Estimates, from a fitted model

For each compound: ML-estimated bulk modulus [GPa]; ML-estimated highest zone-center phonon frequency [cm-1]; ML-estimated atomic volume [Å³]
BiCl5O15 19.7, 1194, 15.31
Mg2Fe0.7Co1.3P2 107, 427, 13.87
Co(ClO3)2 23.1, 1208, 14.03
As1.75P0.25O3 21.6, 980, 15.33
HoNi2As2 116, 290, 15.56
Al0.028Ga0.972N 201, 704, 11.48
Li9N1.26S2.74 46.7, 599, 12.59
Mg2.99Y0.01Sb1.4Bi0.6 40.8, 251, 26.6
InCl3 13.4, 309, 26.5
ZrSb 95, 227, 23.9
Sb3N 50.0, 451, 24.0
Al3ZnSiP5 91, 505, 19.90
Ba3Cr2(GeO4)3 97, 831, 14.64
LaBiO3 74, 587, 16.50
Ca0.6Mg0.987Fe0.01Mn0.002C2O6.401 89, 1587, 10.74
tetragonal CoBiSeO (P4/nmm, no. 129) 73, 476, 17.61
TeSe2 19.2, 212, 28.2
VBi 64, 215, 21.4
Rh2S2.7Cr0.3O19.75K15.5 35.8, 915, 17.85
Gd2Ga4S9 60, 399, 21.5
Pt3S 170, 372, 15.74
orthorhombic AgMnF3 (Pnma, no. 62) 75, 443, 13.39
monoclinic Mo6Br7 (C2/m, no. 12) 19.7, 307, 25.1
Zn0.8Mn0.2S 71, 340, 20.2
OI 14.6, 657, 23.6
Be3Al1.94Cr0.06Si6O18 174, 1212, 11.79
ZnPbO3 155, 586, 12.30
LuGeAu2 122, 161, 18.61
Mg4SiNi2O8 168, 828, 9.74
BaTi2O9 63, 960, 13.40
LaMn0.36Ga0.64O3 162, 680, 12.12
Ga0.5121Sc0.027Ta3Te4 63, 260, 25.4